ML-r²SCAN shifted to the HSE06 gap predicts that RaSb2F8 (space group I-4) has a predicted onset above band gap of 0.124 eV. ML-r²SCAN + SOC gives RbNb4Cl11 (rubidium niobium chloride) (space group Pmma) a valence spin splitting of 0.00 meV.